Output of a DFT surrogate (not calculations):

crystal, functional, remark, n-type Schottky barrier height [eV]
fcc Al(111) on top of rhombohedral RbIO₃(11-20), ML-r2SCAN+rVV10 with HSE06 band edges, this method failed a lab check, 1.10
P63/mmc Be(0001) on C2/c Bi2Ti4O11(100), ML-r2SCAN+rVV10 with HSE06 band edges, this method failed a lab check, 0.71
rhombohedral Bi(01-12) on top of InSe(0001) (P6₃/mmc), ML-r2SCAN+rVV10 with HSE06 band edges, this method failed a lab check, -0.30
cubic PtAl(110) on top of hexagonal AlN(10-10), ML-r2SCAN+rVV10 with HSE06 band edges, this method failed a lab check, 3.02